| compound | symmetry | system | method | remark | formation energy for E$_{F}$ in the middle of the band gap [eV] |
|---|---|---|---|---|---|
| Ag2CdGeTe2Se2 | C2 | Sr on Ag's site, in the growth that favours it most | ML-r2SCAN+rVV10 with HSE06 band edges | further charges may be stable | 1.46 |
| Ga2SbAs | I-42d | As on Ga's site, in the growth that favours it most | ML-r2SCAN+rVV10 with HSE06 band edges | further charges may be stable | 2.01 |